Values estimated by a neural network for known or invented materials (not simulated directly)

LaGa$_7$As$_8$ in F$\bar{4}$3m
functional: ML-r2SCAN
mean linear thermal expansion at 300 K: 7.2 ppm/K

Nd$_2$SbO$_3$ in P$\bar{3}$m1
functional: ML-r2SCAN+rVV10, quasi-harmonic to first order
mean linear thermal expansion at 300 K by r2SCAN: 9.0 10⁻⁶/K

CrAlB4 in Immm
functional: ML-r2SCAN
mean linear thermal expansion at 300 K: 7.2 ppm/K

Sc$_4$B in I4/mmm
functional: ML-r2SCAN
mean linear thermal expansion at 300 K: 9.4 ppm/K

VMo10As12Au3N4 in Cmcm
functional: ML-r2SCAN, quasi-harmonic to first order
mean linear thermal expansion at 300 K by r2SCAN: 8.0 10⁻⁶/K

Sr$_8$FeCo$_7$Ge$_8$ in C2/m
functional: ML-r2SCAN, quasi-harmonic to first order
mean linear thermal expansion at 300 K by r2SCAN: 14.0 10⁻⁶/K

Al$_4$C$_2$SeS in P3m1
functional: ML-r2SCAN+rVV10
mean linear thermal expansion at 300 K: 4.7 ppm/K

Fe$_5$Sn$_{15}$Mo$_6$ in Pmmn
functional: ML-r2SCAN
mean linear thermal expansion at 300 K: 11.6 ppm/K

YThO2N in P3m1
functional: ML-r2SCAN, quasi-harmonic to first order
mean linear thermal expansion at 300 K by r2SCAN: 7.9 10⁻⁶/K

Hf$_4$ZnBC in Pm
functional: ML-r2SCAN
mean linear thermal expansion at 300 K: 6.9 ppm/K

Ti2AuN MAX phase
functional: ML-r2SCAN
mean linear thermal expansion at 300 K: 8.8 ppm/K

Y$_4$ZrBPt$_2$ in P4/mmm
functional: ML-r2SCAN
mean linear thermal expansion at 300 K: 10.0 ppm/K